These calculated values have been blurred a little, so none is exact.

Approximate DFT-r2SCAN | Mg substituting for Al, Ga or In at the In₀.₅Al₀.₅P/In₀.₅Ga₀.₅P(001) interface (at a coverage of 1.55 × 10¹⁴ atoms cm⁻²) | segregation energy (from the interior of In0.5Al0.5P) | -0.15 eV
For ZrCr₂ deposited on ZnTe (001) (remark: this method failed its lab check), the approximate r²SCAN with HSE06 band edges electron barrier is about 1.2 eV.
In the case of a Nb atom occupying a Zr lattice site adjacent to a Si atom occupying a Zr lattice site in monoclinic zirconia (P2₁/c), the transition level above valence band (+2/+1) from approximate PBE0 is 0.8 eV.
What does approximate DFT-HSE06 give for the migration barrier (within the (0 0 1) plane) of Pd migration by the interstitial mechanism in SnO (P4/nmm, tetragonal, charge 0)? 0.3 eV.
System: substitutional Sb on Si site 1 of plane 5, with 4 Si nearest neighbors, in sample 3 of an amorphous Mo₀.₃₃Si₀.₆₇ contact to Si; functional: approximate r²SCAN (VASP, relaxed, force limit: 0.01, spin orbit: False); segregation energy from the bulk: about -0.48 eV.
In the approximate PBE0 description of a Ga atom occupying an Al lattice site adjacent to a vacant Al site in θ-alumina (C2/m), the transition level above valence band (+1/0) is about 1.0 eV.
